Surrogate-model predictions

According to ML-estimated r2SCAN+rVV10, a film of NdCd (100) (Pm3̄m) on CoPt (100) (P4/mmm) has a work per unit area to separate the interface into two free surfaces of 4.39 J/m2.
At the ML-estimated r2SCAN+rVV10 level, a film of Ti₂AlN (0001) (P6₃/mmc) on thallium chloride (100) (Pm3̄m) (remark: this method failed a lab check: work of separation) shows a work per unit area to separate the interface into two free surfaces of 1 J/m2.
At the ML-estimated r2SCAN+rVV10 level, a film of Ti₆Ge₅ (010) (Ibam) on LuIr₂ (100) (Fd3̄m) shows a work per unit area to separate the interface into two free surfaces of 3.78 J/m2.
At the ML-estimated r2SCAN+rVV10 level, P-3m1 Sm2O2S(01-11) on P4/nmm SnO(001) shows a work per unit area to separate the interface into two free surfaces of 0.36 J/m2.
According to ML-estimated r2SCAN+rVV10, a film of LaPt₂ (111) (Fd3̄m) on tantalum diantimonide (101̄) (C2/m) has a work per unit area to separate the interface into two free surfaces of 2.32 J/m2.
At the ML-estimated r2SCAN+rVV10 level, the iridium (111)/rutile-type zinc fluoride (100) interface (remark: this method has passed no lab check, and failed one on pairs that react) shows a reversible work per unit area to separate the interface into two free surfaces of 0.51 J/m2.
According to ML-estimated r2SCAN+rVV10, a film of Ta₃B₂ (111) (P4/mbm) on platinum(II) sulfide (101) (P4₂/mmc) (remark: this method failed a lab check: work of separation) has a work per unit area to separate the interface into two free surfaces of 3.36 J/m2.
According to ML-estimated r2SCAN+rVV10, a film of Nb₅N₆ (101̄0) (P6₃/mcm) on TmIn₃ (100) (Pm3̄m) has a work per unit area to separate the interface into two free surfaces of 2.99 J/m2.
At the ML-estimated r2SCAN+rVV10 level, the nickel (001)/C40-type vanadium disilicide (112̄1) interface (remark: this method has passed no lab check, and failed one on pairs that react) shows a reversible work per unit area to separate the interface into two free surfaces of 4.55 J/m2.
At the ML-estimated r2SCAN+rVV10 level, the palladium (001)/rock salt-type titanium carbide (110) interface (remark: this method has passed no lab check, and failed one on pairs that react) shows a reversible work per unit area to separate the interface into two free surfaces of 4.34 J/m2.
According to ML-estimated r2SCAN+rVV10, Im-3m Na(110) on P63/mmc Ta2GaC(0001) has a work per unit area to separate the interface into two free surfaces of 1.52 J/m2.
According to ML-estimated r2SCAN+rVV10, a film of barium hydride iodide (001) (P4/nmm) on K₃OI (100) (Pm3̄m) has a work per unit area to separate the interface into two free surfaces of 0.23 J/m2.
At the ML-estimated r2SCAN+rVV10 level, the cerium (111)/matlockite-type lanthanum oxybromide (001) interface (remark: this method failed a lab check: a work of adhesion's change between two substrates) shows a reversible work per unit area to separate the interface into two free surfaces of 0.67 J/m2.
According to ML-estimated r2SCAN+rVV10, a film of HfIr₃ (100) (Pm3̄m) on strontium metaantimonate (101̄2) (P3̄1m) (remark: this method failed a lab check: work of separation) has a work per unit area to separate the interface into two free surfaces of 3.1 J/m2.
According to ML-estimated r2SCAN+rVV10, the yttrium (0001)/antifluorite-type sodium oxide (111) interface (remark: this method failed a lab check: a work of adhesion's change between two substrates) has a reversible work per unit area to separate the interface into two free surfaces of 0.67 J/m2.
According to ML-estimated r2SCAN+rVV10, a film of titanium diboride (101̄1) (P6/mmm) on gallium antimonide (111)A (F4̄3m) (remark: this method failed a lab check: work of separation) has a work per unit area to separate the interface into two free surfaces of 1.63 J/m2.
According to ML-estimated r2SCAN+rVV10, a film of vanadium aluminum carbide (0001) (P6₃/mmc) on titanium(III) oxide (0001) (R3̄c) has a work per unit area to separate the interface into two free surfaces of 3.2 J/m2.
At the ML-estimated r2SCAN+rVV10 level, a film of ruthenium dioxide (100) (P4₂/mnm) on trichromium silicide (110) (Pm3̄n) shows a work per unit area to separate the interface into two free surfaces of 6.12 J/m2.
At the ML-estimated r2SCAN+rVV10 level, a film of TaMoN (001) (P4/nmm) on technetium (101̄0) (P6₃/mmc) shows a work per unit area to separate the interface into two free surfaces of 2.97 J/m2.
At the ML-estimated r2SCAN+rVV10 level, a film of V₂B₃ (010) (Cmcm) on Ti₃AlC (100) (Pm3̄m) shows a work per unit area to separate the interface into two free surfaces of 6.34 J/m2.
According to ML-estimated r2SCAN+rVV10, Fm-3m BaF2(110) on Pnma Ca2Si(011) has a work per unit area to separate the interface into two free surfaces of 1.05 J/m2.
According to ML-estimated r2SCAN+rVV10, a film of scandium vanadate (101) (I4₁/amd) on AlInP₂ (001) (P4̄m2) [zincblende (100)] has a work per unit area to separate the interface into two free surfaces of 0.89 J/m2.
At the ML-estimated r2SCAN+rVV10 level, a film of Ir₂Si (100) (Pnma) on CoPt (001) (P4/mmm) shows a work per unit area to separate the interface into two free surfaces of 5.03 J/m2.
At the ML-estimated r2SCAN+rVV10 level, a film of CaGeN₂ (110) (I4̄2d) on calcium molybdate (001) (I4₁/a) shows a work per unit area to separate the interface into two free surfaces of 1.03 J/m2.